## BiSc6Sb2F9 in P4/nmm
ML-r2SCAN+rVV10 results
estimated bandgap: 0.00 eV

## CsClF in I4/mmm, (110) facet, from the bulk band edges
ML-r2SCAN+rVV10 results
ionisation energy: 6.12 eV